Machine-learning estimates, not calculations

Calculations on Al on C's site next to Sc on C's site in 4H-SiC [P63mc] with ML-estimated HSE yield a binding energy (positive if they attract) (Al_C(-1) + Sc_C(-1) → Al_C–Sc_C(-2)) of -0.3 eV. Calculations on the F_O–O_Al pair in corundum (Al2O3) with ML-estimated HSE yield a binding energy (positive if they attract) (F_O(-1) + O_Al(-4) → F_O–O_Al(-5)) of 4.04 eV.